Estimated by a model fitted to DFT

Within surrogate r²SCAN, interstitial vanadium diffusion in silicon carbide (P63mc, no. 186) (4H, doubly positive) is found to have a migration barrier of 2.91 eV. Within ML-predicted r2SCAN, Ta_Si + V_Si complex carrying total charge -1 in silicon is found to have a long-range migration barrier of 2.09 eV. Within ML-estimated r2SCAN, Zr-site Sr with an adjacent Zr vacancy in the -6 charge state in tetragonal ZrO2 is found to have a rate-limiting migration barrier of 3.03 eV. Within estimated r2SCAN, interstitially diffusing Hf with charge 0 in zinc-blende GaSb is found to have a long-range migration barrier of 1.39 eV.